Values estimated by a neural network for real and hypothetical materials (not simulated directly):

Formula; Space group; Functional; Result
YTiAs2; R-3m; ML-r2SCAN, quasi-harmonic to first order; αV/3 at room temperature (r2SCAN) 10.6 ppm/°C
ZrSi4C4; P-3m1; ML-r2SCAN, quasi-harmonic to first order; αV/3 at room temperature (r2SCAN) 3.8 ppm/°C
Mg2Ni2Zn; I4/mmm; ML-r2SCAN meta-GGA; direction-averaged coefficient of linear thermal expansion (CLTE) at room temperature 16.3 ppm/°C
FeGaSi; Pmmm; ML-r2SCAN meta-GGA; direction-averaged coefficient of linear thermal expansion (CLTE) at room temperature 11.0 ppm/°C
Mg3Ti2C3N3; P4/mmm; ML-r2SCAN meta-GGA; direction-averaged coefficient of linear thermal expansion (CLTE) at room temperature 9.6 ppm/°C
RaCuPt2O6; Cmmm; ML-r2SCAN, quasi-harmonic to first order; αV/3 at room temperature (r2SCAN) 6.1 ppm/°C
KTaB2O6; Cc; ML-r2SCAN meta-GGA; direction-averaged coefficient of linear thermal expansion (CLTE) at room temperature 8.1 ppm/°C
KNa2Bi; Immm; ML-r2SCAN+rVV10, quasi-harmonic to first order; αV/3 at room temperature (r2SCAN) 37.5 ppm/°C